Neural-network predictions (not first-principles results).

When AcHI2 in R3m is calculated with ML-r²SCAN+rVV10 shifted to the HSE06 gap, the n(E ⊥ c) at 589 nm is 2.21.

We ran ML-r²SCAN+U on GdLi2O4 in C2/c and found that its estimated change in the smallest direct energy gap per unit volumetric strain is -0.28 eV.